Compound  Space group  Functional  sum of infrared (IR) band intensities [km/mol]
potassium hexafluorochromate(IV) (K$_{2}$CrF$_{6}$)  Fm$\bar{3}$m, No. 225  ML-r2SCAN+U and HSE06  1880